| compound | space group | theory | estimated minimum direct band gap [eV] |
|---|---|---|---|
| Cr7BaGeO20 | C2/m | ML-r2SCAN+U | 1.82 |
| Li2IBr | P63mc | ML-r2SCAN+rVV10 | 5.01 |